# Output of a DFT surrogate

With ML-HSE06 hybrid DFT, we obtain for Ca<sub>2</sub>YPSi<sub>2</sub>O<sub>10</sub> (P-1) a static dielectric constant of 10.2.
Calculations on Fe–Ba–Si glass (58 at.% Fe, 18 at.% Ba and 24 at.% Si) with ML-r2SCAN meta-GGA (remark: a learned potential made the glass) yield an energy of formation ΔE<sub>f</sub> of -0.04 eV per atom.